# Machine-learning estimates for materials that may not exist (not simulated directly)

amorphous Y69Zr31 oxide / ML-DFT-r2SCAN (remark: a learned potential made the glass) / low-frequency dielectric constant 20.2
BaSr3Zr4O12 (P4/mmm) / ML-r2SCANh (remark: without LO-TO splitting) / highest Γ-point phonon frequency 816 cm-1